Compound & Space group & System & Theory & Antisite pair formation energy (nearby sites) [eV] \\
\hline
Mg2Mn9FeNiSn2 & P63mc & Sn and Ni on each other's sites, charge: 0 & ML-DFT-r2SCAN & 0.83 \\